Approximate values: calculated results with some random noise added.

The approximate DFT-r2SCAN value of the upper bound on the 3D migration barrier for Fe migration by the interstitial mechanism in YF3 (Pnma, orthorhombic, charge 0, unpaired electrons: 2) (remark: The lowest form's or the saddle's largest moves, in the smaller cell and then in HSE06, add up to over 0.8 Å, so HSE06's value is less sure) is 0.6 eV.
For a system consisting of diffusion of interstitial Mn in ordered ferroelectric Hf0.5Zr0.5O2 (Pc, net charge 0, unpaired electrons: 1) (remark: If the spin changes on the way, to 3 unpaired electrons, the barrier in r2SCAN could be as low as 1.76 eV; If the spin changes on the way, to 3 unpaired electrons, the barrier in HSE06 could be as low as 1.50 eV), the approximate DFT-r2SCAN upper bound on the 3D migration barrier is about 3.80 eV.
Estimated upper-bound migration energy Em parallel to the (0 1 0) plane for Ta migration by the interstitial mechanism in HfO2 (Pca21, polar orthorhombic, charge +5) (approximate DFT-r2SCAN): 3.15 eV.
Going by approximate DFT-r2SCAN, the upper-bound migration energy Em parallel to the (1 0 0) plane for vacancy-mediated Ti diffusion on the Hf sublattice in monoclinic HfO2 (P2_1/c, net charge -4) should be 2.7 eV.
The entry for vacancy-mediated Hf diffusion on the Ge sublattice in rutile GeO2 (P4_2/mnm, net charge -4) records the approximate DFT-r2SCAN upper-bound migration energy Em parallel to the (1 -1 0) plane as 3.47 eV.
With exchange and correlation described by approximate DFT-r2SCAN, the upper bound on the 3D migration barrier for diffusion of interstitial Ga in α-quartz GeO2 (P3_121, singly positive) (remark: The lowest form's or the saddle's largest moves, in the smaller cell and then in HSE06, add up to over 0.8 Å, so HSE06's value is less sure) is about 2.46 eV.
Question: For diffusion of interstitial vanadium in hexagonal La2O3 (P-3m1, doubly positive, unpaired electrons: 3) (remark: The lowest form's or the saddle's largest moves, in the smaller cell and then in HSE06, add up to over 0.8 Å, so HSE06's value is less sure), what is the upper bound on the 3D migration barrier in approximate DFT-r2SCAN? Answer: 3.03 eV.
For the upper bound on the 3D migration barrier for diffusion of interstitial Ar in tetragonal SrTiO3 (I4/mcm, net charge 0), the approximate DFT-r2SCAN value is 1.5 eV.
The upper bound on the 3D migration barrier for Cl migration by the vacancy mechanism in Al2O3 (C2/m, θ-phase, on O's site, paired with a vacancy of O, charge +3), according to approximate DFT-r2SCAN, is 3.6 eV.
In the case of diffusion of interstitial Pd in ordered ferroelectric Hf0.5Zr0.5O2 (Pc, net charge 0), the upper bound on the 3D migration barrier from approximate DFT-r2SCAN is 2.59 eV.
